Surrogate-model predictions for materials that may not exist (not simulated directly).

Calculations on VFe4Au5 (space group P4/mmm) with ML-r2SCAN yield a maximum spin moment within an atomic sphere of 3.26 μ_B. With ML-r2SCAN, we obtain for Au2V3Gd (space group #191) a maximum spin moment within an atomic sphere of 6.99 μ_B. Calculations on Pb7Mn8S7O9 (space group #26) with ML-r2SCAN yield a maximum spin moment within an atomic sphere of 3.87 μ_B. With ML-r2SCAN, we obtain for ZnCaCoTi (space group #216) a maximum spin moment within an atomic sphere of 1.38 μ_B. Calculations on Pd3Cu2GaRb4F17 (space group #139) with ML-r²SCAN+U yield a maximum spin moment within an atomic sphere of 1.04 μ_B. Calculations on Co6CrV5 (space group #71) with ML-r2SCAN yield a maximum spin moment within an atomic sphere of 2.03 μ_B. With ML-r²SCAN+U+rVV10, we obtain for Sn2CrAgF8 (space group #2) a maximum spin moment within an atomic sphere of 2.52 μ_B. With ML-r2SCAN, we obtain for Mn4CaAs3 (space group #194) a maximum spin moment within an atomic sphere of 3.94 μ_B. With ML-r2SCAN, we obtain for Ni4CuCo3Ga4AlGe3 (space group #99) a maximum spin moment within an atomic sphere of 0.95 μ_B. Calculations on Bi2ZnMnO6 (space group P4mm) with ML-r²SCAN+U yield a maximum spin moment within an atomic sphere of 2.48 μ_B. Calculations on Ti8V3ZnSb2Rh6 (space group #216) with ML-r2SCAN yield a maximum spin moment within an atomic sphere of 1.51 μ_B. With ML-r²SCAN+U+rVV10, we obtain for Mn(OH)Cl (space group C2/m) a maximum spin moment within an atomic sphere of 4.28 μ_B. Calculations on Y8Ni2Al (space group C2/m) with ML-r2SCAN yield a maximum spin moment within an atomic sphere of 0.15 μ_B. Calculations on EuFeOS (space group P63mc) with ML-r2SCAN yield a maximum spin moment within an atomic sphere of 6.45 μ_B. With ML-r2SCAN, we obtain for VMnHfY3N6 (space group #166) a maximum spin moment within an atomic sphere of 3.64 μ_B. Calculations on Rh21Ru2Co7Ga2 (space group #186) with ML-r2SCAN yield a maximum spin moment within an atomic sphere of 2.25 μ_B. With ML-r2SCAN, we obtain for IrNbCr2 (space group #71) a maximum spin moment within an atomic sphere of 2.45 μ_B. With ML-r2SCAN, we obtain for Cu4Fe2V3 (space group #65) a maximum spin moment within an atomic sphere of 2.37 μ_B. With ML-r2SCAN, we obtain for HfCoRhPd (space group Pmmm) a maximum spin moment within an atomic sphere of 1.89 μ_B. With ML-r²SCAN+rVV10, we obtain for MnLiKS2 (space group #119) a maximum spin moment within an atomic sphere of 4.06 μ_B. With ML-r²SCAN+U, we obtain for AgCr2Mg2NaF12 (space group #187) a maximum spin moment within an atomic sphere of 2.39 μ_B. Calculations on CoLi2Si3 (space group #194) with ML-r2SCAN yield a maximum spin moment within an atomic sphere of 0.54 μ_B. With ML-r²SCAN+U, we obtain for VGaO3 (space group #140) a maximum spin moment within an atomic sphere of 1.52 μ_B. With ML-r2SCAN, we obtain for Co4Mn4TeC3Se4 (space group #191) a maximum spin moment within an atomic sphere of 3.56 μ_B. With ML-r2SCAN, we obtain for Lu2EuO4 (space group #62) a maximum spin moment within an atomic sphere of 6.65 μ_B. With ML-r2SCAN, we obtain for Pd3RhV12 (space group #47) a maximum spin moment within an atomic sphere of 0.83 μ_B. Calculations on YCoGa4 (space group Pmma) with ML-r2SCAN yield a maximum spin moment within an atomic sphere of 0.38 μ_B. Calculations on TiGeCuZn (space group #216) with ML-r2SCAN yield a maximum spin moment within an atomic sphere of 0.50 μ_B. With ML-r2SCAN, we obtain for Ni3V2Ge3 (space group #47) a maximum spin moment within an atomic sphere of 1.36 μ_B. Calculations on Co16Zr6Si7 (space group #225) with ML-r2SCAN yield a maximum spin moment within an atomic sphere of 1.24 μ_B. Calculations on V2P3O12 (space group #4) with ML-r²SCAN+U yield a maximum spin moment within an atomic sphere of 0.74 μ_B. Calculations on LaTiTaIr2 (space group I-4m2) with ML-r2SCAN yield a maximum spin moment within an atomic sphere of 0.23 μ_B.